Estimated by a model fitted to DFT

formula, space group, system, method, remark, result
CuAu-I ordered InGaAs2, P-4m2, "interstitial C next to interstitial Cu, an ordered alloy", surrogate hybrid DFT (HSE06), -, binding energy (positive if they attract) (C_i(0) + Cu_i(+1) → C_i–Cu_i(+1)) 0.51 eV
ZnGaInO4, #10, "Ti_Zn–Hf_Zn, ordered arrangement of the alloy atoms", ML-predicted hybrid DFT (HSE06), -, binding energy (positive if they attract) (between neutral defects) -0.71 eV
monoclinic ZrO2, #14, O_i–S_O, estimated hybrid DFT (HSE06), shallow levels aren't counted, transition level below conduction band (+4/+2) 3.62 eV
ZrHfO4, #7, "K_Hf–Be_Zr, ordered arrangement of the alloy atoms", surrogate hybrid DFT (HSE06), -, binding energy (positive if they attract) (between neutral defects) 2.48 eV
diamond cubic Si, Fd-3m, "interstitial C next to interstitial vanadium (V, which isn't a vacancy)", estimated hybrid DFT (HSE06), -, binding energy (positive if they attract) (between neutral defects) 2.29 eV
4H-SiC, -, vanadium interstitial defect adjacent to a Ni interstitial defect, ML-predicted hybrid DFT (HSE06), shallow levels aren't counted, transition level above valence band (+3/+2) 0.46 eV
MgO, #225, Cu_Mg–B_Mg, ML-predicted hybrid DFT (HSE06), -, binding energy (positive if they attract) (Fermi level at the valence band's top) 0.34 eV
hexagonal La2O3, -, Ni_i–Co_i, ML-predicted hybrid DFT (HSE06), -, binding energy (positive if they attract) (Co_i(+3) + Ni_i(+2) → Co_i–Ni_i(+5)) -0.66 eV